Co2GeTeP [Pmc21] | ML-r2SCAN+rVV10 | mean linear CTE at 300 K: 10.3 ppm/°C
glassy Se71Ti20W9 | ML-r2SCAN with HSE06's shift (remark: a learned potential made the glass; this method failed a lab check) | estimated Tauc bandgap E_g: 1.61 eV